Surrogate-model predictions

Within ML-estimated HSE06, the N$_\text{O}$–N$_\text{O}$ center in HfO$_{2}$ (Pca2$_{1}$, No. 29) is found to have a binding energy (isolated defects minus complex) for neutral defects of 1.35 eV.

The Ti$_\text{Ga}$–Vac$_\text{As}$ center in cubic AsGa was studied in estimated HSE06, where its binding energy (isolated defects minus complex) for (Ti$_\text{Ga}$-Vac$_\text{As}$)$^{2-}$ from Ti$_\text{Ga}^{0}$ + Vac$_\text{As}^{-}$ + e⁻ equals 0.8 eV.

The C$_\text{O}$–F$_\text{O}$ center in theta-Al$_{2}$O$_{3}$ (C2/m, No. 12) was studied in surrogate HSE06, where its binding energy (isolated defects minus complex) for neutral defects equals 3.53 eV.

Within surrogate HSE06, Fe on Al's site next to Mn on Al's site in wurtzite AlN (P63mc) is found to have a binding energy (isolated defects minus complex) for neutral defects of 0.23 eV.

Within ML-estimated HSE06, the In$_\text{Ge}$–Si$_\text{Ge}$ center in diamond-cubic Ge (Fd$\bar{3}$m, No. 227) is found to have a binding energy (isolated defects minus complex) for neutral defects of 0 eV.

The Sr$_\text{Hf}$–Ti$_\text{Zr}$ center in ordered Hf$_{0.5}$Zr$_{0.5}$O$_{2}$ (Pc, No. 7) (ordered alloy structure) was studied in ML-HSE06, where its binding energy (isolated defects minus complex) for (Sr$_\text{Hf}$-Ti$_\text{Zr}$)$^{0}$ from Sr$_\text{Hf}^{0}$ + Ti$_\text{Zr}^{0}$ equals 0.61 eV.

The C$_\text{Se}$–F$_\text{i}$ center in zincblende SeZn (F$\bar{4}$3m, No. 216) was studied in estimated HSE06, where its binding energy (isolated defects minus complex) for (C$_\text{Se}$-F$_\text{i}$)$^{3-}$ from C$_\text{Se}^{2-}$ + F$_\text{i}^{-}$ equals -0.73 eV.

Within surrogate HSE06, Mo on Ga's site next to Si on Ga's site in β-Ga2O3 (C2/m) is found to have a binding energy (isolated defects minus complex) for (Mo$_\text{Ga}$-Si$_\text{Ga}$)$^{4+}$ from Mo$_\text{Ga}^{3+}$ + Si$_\text{Ga}^{+}$ of -0.87 eV.